Surrogate-model predictions

crystal; space group; case; functional; result
GaSb; F-43m; Ta interstitial in the +3 charge state, zinc-blende; ML-estimated r2SCAN; activation energy for migration 1.56 eV
monoclinic HfO₂; P2₁/c, No. 14; substitutional Cd impurity at the Hf site complexed with interstitial vanadium; ML-predicted HSE06; binding energy of the complex for neutral pair from neutral constituents (> 0 is attractive) 6.7 eV